Within ML-r2SCAN meta-GGA, CsRb2Cl3O9 (C2/c) is found to have a shear elastic modulus of 8.2 GPa.

Within ML-r2SCAN meta-GGA, melt-quenched amorphous B<sub>21</sub>Fe<sub>58</sub>Si<sub>21</sub> (remark: a learned potential made the glass) is found to have a density of 6.48 g/cc.

Within ML-r2SCAN+rVV10, melt-quenched amorphous In<sub>0.44</sub>Ge<sub>0.3</sub>Zn<sub>0.17</sub>Al<sub>0.09</sub>O<sub>1.565</sub> (remark: a learned potential made the glass) is found to have a Young modulus of 97 GPa.

Within ML-DFT (PBEsol), the LaO(1 0 0) surface (Fm-3m) is found to have an E<sub>vac</sub> − E<sub>F</sub> of 2.22 eV.

Within ML-r2SCAN meta-GGA, Fe<sub>7</sub>NiSn<sub>7</sub> (R32) is found to have an intrinsic resistivity at 300 K of 53 uOhm cm.

Within ML-r2SCAN+rVV10 with HSE06 band edges, the Sn<sub>Sb</sub> defect in Sb<sub>2</sub>Te<sub>2</sub>S (R-3m) (remark: further charges may be stable) is found to have a (0/-) level relative to the valence band maximum of 0.00 eV.

TaPt4Pb (Pmmm) was studied in ML-r2SCAN meta-GGA, where its B<sub>0</sub> equals 135 GPa.

Within ML-r2SCAN+rVV10 with HSE06 band edges, monoclinic LaTaO<sub>4</sub>(001) with an orthorhombic SrZrO<sub>3</sub>(101) overlayer is found to have an E<sub>v</sub>(SrZrO<sub>3</sub>) - E<sub>v</sub>(LaTaO<sub>4</sub>) of -0.11 eV.